A fitted model's guesses for real and hypothetical materials (not first-principles results)

| formula | space group | theory | dielectric loss factor ε″ at 633 nm wavelength |
|---|---|---|---|
| CCoNp | P42/mmc, tetragonal | ML-r2SCAN meta-GGA | 21 |
| Mg5Rh6Si | Cmmm, orthorhombic | ML-r2SCAN meta-GGA | 15 |
| AgBaPr | P63/mmc, hexagonal | ML-r2SCAN meta-GGA | 12 |
| Co2La6Te11Y | Fdd2, orthorhombic | ML-r2SCAN+rVV10 | 6 |
| AgAuGa4 | C2/c, monoclinic | ML-r2SCAN meta-GGA | 28 |
| AlCu5 | P4/mmm, tetragonal | ML-r2SCAN meta-GGA | 5 |
| In5Ir2Sr | Immm, orthorhombic | ML-r2SCAN meta-GGA | 17 |
| C5GaNbPd6 | R-3, rhombohedral | ML-r2SCAN meta-GGA | 18 |
| Ca3LaSe4 | Cmmm, orthorhombic | ML-r2SCAN+rVV10 | 1 |
| Y4TaRh5Sn5 | C2221 | ML-r2SCAN meta-GGA | 19 |
| Au4Ni3Ti | P4mm, tetragonal | ML-r2SCAN meta-GGA | 27 |
| ordered Hg0.5Zn0.5O | I-42d, tetragonal | ML-r2SCAN+rVV10 | 3 |
| Ge2PdSn | R3, rhombohedral | ML-r2SCAN meta-GGA | 34 |
| Al2PtZr6 | P-62m, hexagonal | ML-r2SCAN meta-GGA | 23 |
| Ca2ZnNiPd5 | C2/m | ML-r2SCAN meta-GGA | 19 |
| AlIn2Mg4Na2 | Imm2, orthorhombic | ML-r2SCAN meta-GGA | 32 |